Estimates for ideal, clean interfaces

{"compound": "ZrSi₂(010) deposited on CaCN₂(112̄0)", "method": "surrogate r2SCAN+rVV10", "remark": "this method failed a lab check: work of separation", "work of separation [J/m²]": 0.9}
{"compound": "Fm-3m Al(100) on I4/mmm SrGa4(103)", "method": "surrogate r2SCAN+rVV10", "work of separation [J/m²]": 1.51}
{"compound": "KO(110) deposited on SrF₂(110)", "method": "surrogate r2SCAN+rVV10", "work of separation [J/m²]": 0.51}
{"compound": "TlBr(110) deposited on SiC₂N₄(110)", "method": "surrogate r2SCAN+rVV10", "work of separation [J/m²]": 0.15}
{"compound": "Fm-3m Ir2P(110) on R-3m KHoS2(10-14)", "method": "surrogate r2SCAN+rVV10", "remark": "this method failed a lab check: work of separation", "work of separation [J/m²]": 1.4}
{"compound": "Fm-3m TaC(100) on P4/nmm ThOS(001)", "method": "surrogate r2SCAN+rVV10", "remark": "this method failed a lab check: work of separation", "work of separation [J/m²]": 0.8}
{"compound": "CoAl(110) deposited on CuSe₂(101)", "method": "surrogate r2SCAN+rVV10", "work of separation [J/m²]": 2.03}
{"compound": "GaSb(110) deposited on Sr₂GeSe₄(100)", "method": "surrogate r2SCAN+rVV10", "work of separation [J/m²]": 0.44}
{"compound": "Pd₄S(110) deposited on Zr₃GeO₈(101)", "method": "surrogate r2SCAN+rVV10", "remark": "this method failed a lab check: work of separation", "work of separation [J/m²]": 1.6}
{"compound": "Pmmn RuB2(100) on Pbcn Mo2C(010)", "method": "surrogate r2SCAN+rVV10", "work of separation [J/m²]": 4.5}
{"compound": "AuSn(0001) deposited on NbB₂(101̄1)", "method": "surrogate r2SCAN+rVV10", "work of separation [J/m²]": 2.01}
{"compound": "InGaSb₂(100) [zincblende (110)] deposited on Pr₂O₂Te(103)", "method": "surrogate r2SCAN+rVV10", "work of separation [J/m²]": 0.59}
{"compound": "Nb₆C₅(110) deposited on PtO₂(010)", "method": "surrogate r2SCAN+rVV10", "remark": "this method failed a lab check: work of separation", "work of separation [J/m²]": 4.33}
{"compound": "PtCoO₂(0001) deposited on Ba₅Nb₄O₁₅(0001)", "method": "surrogate r2SCAN+rVV10", "remark": "this method failed a lab check: work of separation", "work of separation [J/m²]": 1.93}
{"compound": "P-62m CaAgP(10-10) on P4/nbm BaAl2Te4(100)", "method": "surrogate r2SCAN+rVV10", "work of separation [J/m²]": 0.56}
{"compound": "Pm-3m KMgF3(110) on Pm-3m Ca3BiN(110)", "method": "surrogate r2SCAN+rVV10", "work of separation [J/m²]": 0.63}